ML-r2SCAN+rVV10 gives a neutral Te vacancy in LiBaAgTe2 (space group I-4m2) (Te-rich) an energy of formation of 2.79 eV.
ML-r²SCAN gives ScMg2Ir (space group Cmcm) a plasma energy ħω_p of 3.89 eV.
ML-r²SCAN gives Ho3Rh3Ga8 (space group Immm) a formation energy per atom of -0.77 eV/atom.
ML-r²SCAN gives CoPd5Pb3BiSe4 (space group Pnma) a B_0 of 74 GPa.
ML-r2SCAN+U+rVV10 gives Sb2NiF12 (11-2) (space group C2/m) (from the bulk band edges) an IP of 10.55 eV.
ML-r²SCAN predicts that In2SnS4 (space group P4_122) has an electron effective mass m* of 0.32 m₀.
ML-r2SCAN+rVV10 predicts that Pt3Sn(111) on RuO2(100) (rutile structure) (remark: this method failed a lab check) has a reversible work per unit area to separate the interface into two free surfaces of 1.60 J m⁻².
ML-r2SCAN+rVV10 gives Rb4GeS4 (space group P4_2/nmc) a hole effective mass of 5.7 m₀.
ML-r2SCAN+rVV10 predicts that Be2CuSe3 (space group Cc) (remark: without LO-TO splitting) has a highest optical phonon frequency at Γ of 524 1/cm.
ML-r²SCAN gives TaTi2V24W9 (space group R3m) an estimated E_g of 0.00 eV.
ML-HSE gives the (111) surface of MnSc2Se4 (space group Fd-3m) (from the bulk band edges) an IP of 5.51 eV.
ML-r2SCAN with hybrid band edges gives amorphous Dy1O1.09N0.27 on 4H-SiC (remark: a learned potential made the glass; this method failed a lab check; 4f levels left out) a conduction band offset (Dy1O1.09N0.27 relative to 4H-SiC) of -0.30 eV.